junction between β-Ga2O3 and β-(Al0.75Ga0.25)2O3 grown on β-Al0.75In0.25GaO3(010)
functional: an ML model of a dielectric-dependent hybrid+SOC
remark: this method failed a lab check
valence-band edge of the first layer above that of the second layer: 0.14 eV

HfCoSn [No. 216]
functional: ML-r2SCAN
bulk modulus B0: 130 GPa

film of ScAs on N-terminated diamond(001)
functional: ML-r2SCAN
interfacial energy γ: 2.38 J/m2

RaMgAsF [No. 129], Te replacing As (TeAs)
functional: ML-HSE06
remark: further charges may be stable
transition level ε(0/+) measured from the VBM: 2.20 eV

Cs3SbS3 [P213], S vacancy
functional: ML-r2SCAN+rVV10 with HSE06 band edges
remark: further charges may be stable
transition level ε(-/0) measured from the VBM: 3.06 eV

SrVOF5 [No. 57]
functional: ML-r2SCAN
ε∞: 2.52

film of HfGe on GaN(000-1)
functional: ML-r2SCAN with HSE06 band edges
remark: this method failed a lab check
Schottky barrier Φn: 0.67 eV

Tm3B5O12 [No. 53]
functional: ML-r2SCAN
shear modulus G: 127 GPa

V3Co3IrO14 [No. 9], (13-3) face
functional: ML-r2SCAN
valence band maximum below the vacuum level: 6.56 eV

CaZr2H6 [No. 166], (01-12) face
functional: ML-r2SCAN
surface formation energy: 1.03 J/m2

RbCu2VS4 [Ama2], Mo on V's site
functional: ML-HSE06
remark: further charges may be stable
transition level ε(0/+) measured from the VBM: 1.14 eV

KLiBiCl5 [C2/c]
functional: ML-r2SCAN+rVV10
effective mass of electrons: 1.38 m₀

Ca4Ce3NpN8 [R-3m], (10-11) surface
functional: ML-r2SCAN+rVV10
valence band maximum below the vacuum level: 2.67 eV

Pt(111)/single-layer PdS2 contact
functional: ML-r2SCAN+rVV10
work of adhesion W_adh for rigid separation: 1.49 J/m2

a-Ge5As22Te73
functional: ML-r2SCAN+rVV10
remark: a learned potential made the glass
ΔE_form: 0.12 eV atom⁻¹

La6Zr3Si2O19 [No. 2]
functional: ML-r2SCAN
total (electronic + ionic) dielectric constant: 22.5

U4Br7ClO6 [No. 12]
functional: ML-r2SCAN+rVV10
effective mass of electrons: 16.5 m₀

Hf2BeSi [No. 11]
functional: ML-r2SCAN
ωp: 4.12 eV

CaGa5Si3 [No. 63]
functional: ML-r2SCAN
predicted energy band gap: 0.00 eV

Zr76Fe13Ta8W3 metallic glass
functional: ML-r2SCAN
remark: a learned potential made the glass
ΔE_form: 0.13 eV atom⁻¹

LiCuIn2Te4 [No. 82], (100) face
functional: ML-r2SCAN+rVV10
surface formation energy: 0.58 J/m2

orthorhombic PbBi2S4(001)/tetragonal SrWO4(001)
functional: ML-r2SCAN+rVV10
remark: this method failed a lab check
ideal work of separation (W_sep): 0.48 J/m2

Hf3HgPt5 [No. 166]
functional: ML-r2SCAN
ΔHf: -0.97 eV atom⁻¹

cubic VH2(111)/tetragonal K2MgH4(001), fit 2
functional: ML-r2SCAN+rVV10
remark: this method failed a lab check
ideal work of separation (W_sep): 0.30 J/m2

a-Ge19Si15Sb12S54
functional: ML-r2SCAN+D3
remark: a learned potential made the glass
energy of formation per atom: -0.36 eV atom⁻¹

thallium hexafluorosilicate [No. 225]
functional: ML-r2SCAN
remark: without LO-TO splitting
highest-frequency Γ mode without LO–TO splitting: 713 1/cm

In0.5625Ga0.4375As/Zn0.625Mg0.375Se0.1875Te0.8125 on GaAs(001)
functional: ML-HSE06+SOC
remark: this method failed a lab check
valence-band edge of the first layer above that of the second layer: 0.20 eV

BiInSb2O6 [No. 26]
functional: ML-r2SCAN
shear modulus G: 31.8 GPa

Co77Zr23 metallic glass
functional: ML-r2SCAN
remark: a learned potential made the glass; the modulus is about 15% above a fully relaxed glass's
tensile modulus: 132 GPa

amorphous Si66Nb34 oxide
functional: ML-r2SCAN+rVV10
remark: a learned potential made the glass
ρ: 2.88 g/cc

Au(110)/single-layer GeS contact
functional: ML-r2SCAN+rVV10
work of adhesion W_adh for rigid separation: 1.08 J/m2

Ca2PtCuN [No. 123]
functional: ML-r2SCAN
predicted energy band gap: 0.00 eV